Neural-network predictions for known or invented materials.

formula	space group	system	method	remark	formation energy with the Fermi level at midgap [eV]
La₂MgPtO₆	P2₁/c	substitutional lutetium on the lanthanum site (Lu_La), at the chemical potential limit most favorable to the defect	ML-r²SCAN with HSE06 band edges	further charges may be stable	0.82
DySbO4	P-1	interstitial O, in the growth that favours it most	ML-r²SCAN+rVV10 with HSE06 band edges	further charges may be stable	2.80
Ba₄Sr₅Mg₁₅Bi₄As₁₂	P-3m1	strontium vacancy (V_Sr), at the chemical potential limit most favorable to the defect	ML-r²SCAN with HSE06 band edges	further charges may be stable	1.18
Ga₂GeO₅	Cmcm	oxygen vacancy (V_O), at the chemical potential limit most favorable to the defect	ML-r²SCAN with HSE06 band edges	further charges may be stable	-0.36
Gd₃Au₅O₁₂	C2/c	selenium interstitial (Seᵢ), at the chemical potential limit most favorable to the defect	ML-r²SCAN with HSE06 band edges	further charges may be stable	4.56
BaCuSF	P4/nmm	substitutional zinc on the copper site (Zn_Cu), at the chemical potential limit most favorable to the defect	ML-r²SCAN with HSE06 band edges	further charges may be stable	1.33
Zr3SiO8	I-42m	F on O's site, in the growth that favours it most	ML-r²SCAN with HSE06 band edges	further charges may be stable	-1.00
Ga7S10	R32	Cl on S's site, in the growth that favours it most	ML-r²SCAN+rVV10 with HSE06 band edges	further charges may be stable	0.69